This document contains no calculations or measurements, only machine-learned estimates of what each named method would give. Some random noise has been added.

For a system consisting of a single B atom replacing Y next to B on the Y sublattice in bixbyite Y2O3, the estimated HSE06 pair binding energy (neutral charge states, negative if unbound) is 1.5 eV.
Our estimated HSE06 estimate of the incremental interstitial binding energy for Si (Fd-3m) containing B at an interstitial site attached to the vacancy-centred SbV cluster (remark: all defects neutral) is about 6.7 eV.
For Sb substituting for Ge at the plane of contact between Ag (fcc) and Ge(110) (remark: an idealized interface), the interface segregation energy (lowest-energy interface site minus semiconductor bulk site) expected from estimated r2SCAN is about -1.4 eV.
For an overlayer of Ce(111) on Sr-ended SrHfO3(101) (orthorhombic perovskite structure) with a sheet density of 8.3e14 C atoms per cm² at the buried interface (remark: this method failed a lab check: a work of adhesion's change between two substrates), the relaxed separation work at the estimated r2SCAN+rVV10 level of theory is about 1.4 J/m2.
System: an extra Pd atom between lattice sites added to a single S2V defect in Si (Fd-3m); functional: estimated HSE06; trapping energy (energy released when the neutral cluster binds one more neutral interstitial): 3.0 eV.
With the estimated r2SCAN+rVV10 functional, the work of separation after relaxation for a layer of In(101) on a substrate of Mo2C(111) (ζ-Fe2N structure) with N at a dose of 9.2e14 cm^-2 sandwiched between them (remark: this method has passed no lab check, and failed one on pairs that react) works out to about 1.4 J/m².
The entry for Li at an interstitial site immediately neighbouring Na substituting for Ga in zinc-blende GaSb (remark: all defects neutral) records the estimated HSE06 pairwise binding energy as about 1.8 eV.
Estimated HSE06 predicts the pair binding energy (energy of the isolated neutral defects minus that of the neutral pair) for an interstitial Ti atom in the first coordination shell of S at a site normally held by N in BN (F-43m) to be 0.19 eV.
When the In2SV complex in Ge is treated with estimated HSE06, the total association energy (energy released when the vacancy and all dopants come together, all species neutral) is 4.0 eV.
If you need the neutral complex binding energy for the Ni_Y substitutional defect paired with the Ni-on-Y substitution at nearest-neighbour distance in bixbyite Y2O3, estimated HSE06 gives about 0.4 eV.
The estimated HSE06 data give the attachment energy (one extra neutral interstitial joining a neutral cluster, positive if bound) for a vacancy with two Sb on neighbouring lattice sites in Si (Fd-3m) with one O atom in an interstitial position attached as 2.7 eV.
The predicted work of separation for the Ni(001)/O-ended PtCoO2(0001) (delafossite structure) interface after the addition of H impurities at 6.3e14 cm⁻² (remark: this method has passed no lab check, and failed one on pairs that react), using estimated r2SCAN+rVV10, is 3.0 J/m2.
Applied to a single Si atom replacing Zn and an extra Mo atom between lattice sites on neighbouring sites in wurtzite ZnO, estimated HSE06 gives the pair binding strength (energy by which the neutral pair lies below its separate neutral constituents) as -0.3 eV.
For reference, the estimated HSE06 binding energy (cost of moving the two defects far apart, all species neutral) for Li at an interstitial site and the Nb_i defect in adjacent positions in the Si (Fd-3m) lattice is 1.0 eV.
Estimated r2SCAN+rVV10 puts the interfacial work of separation for In(101) on aluminium diboride-type MgB2(10-11) with a sheet density of 1.2e15 F atoms per cm² trapped beneath the film (remark: this method has passed no lab check, and failed one on pairs that react) at about 0.3 J/m².
The estimated r2SCAN+rVV10 result for the relaxed film-substrate work of separation of Cu(001) on RuB2(110) (ruthenium diboride structure) with 9.1e14 Cr atoms per square centimetre between them (remark: this method has passed no lab check, and failed one on pairs that react) is 4.29 J/m2.
